Formula, Space group, Case, Method, Remark, Electron affinity [eV]
Mn2Si2AsN3(210) surface, "C2, monoclinic", from the bulk band edges, ML-DFT-HSE06, -, 3.22
Na2Te2(100) surface, "Pbam, orthorhombic", from the bulk band edges, ML-DFT-HSE06, -, 3.05
ZnPdSn2O6(110) surface, "Cmmm, orthorhombic", from the bulk band edges, ML-DFT-HSE06, -, 4.59
RaZn2Si2O7(001) surface, "Cmcm, orthorhombic", from the bulk band edges, ML-DFT-HSE06, -, 1.90
BiCrSe3(201) surface, "Pnma, orthorhombic", from the bulk band edges, ML-DFT-HSE06, -, 4.29
Ra2PbThO6(21-34) surface, "R-3, rhombohedral", from the bulk band edges, ML-DFT-r2SCAN, -, 2.46
KSrAsO4, Pnma, "(001) surface, from the bulk band edges", ML-DFT-r2SCAN, -, 0.79
CsDySe2(01-12) surface, "R-3m, rhombohedral", from the bulk band edges, ML-r²SCAN+rVV10, 4f levels left out, 2.41
BeAs2(20-1) surface, "C2/c, monoclinic", from the bulk band edges, ML-DFT-HSE06, -, 3.99
CaAlF5(011) surface, "P212121, orthorhombic", from the bulk band edges, ML-DFT-r2SCAN, -, 1.15
AgH2PS2(001) surface, "C2/c, monoclinic", from the bulk band edges, ML-DFT-HSE06, -, 3.11
KGaTe2(100) surface, "I4/mcm, tetragonal", from the bulk band edges, ML-r²SCAN+rVV10, -, 4.50